# Estimates from a network trained on simulations for possibly hypothetical materials (not first-principles results)

compound  space group  functional  result
ordered Cs2PbI3Br0.5Cl0.5  I-42d, tetragonal  ML-r²SCAN+rVV10 shifted to the HSE06 gap  efficiency of an ideal solar cell 0.5 μm thick by direct absorption 10 %
Ag3Ti4Sb  I4/mmm, tetragonal  ML-r2SCAN meta-GGA  plasmonic quality −ε1/ε2 at 633 nm 0.1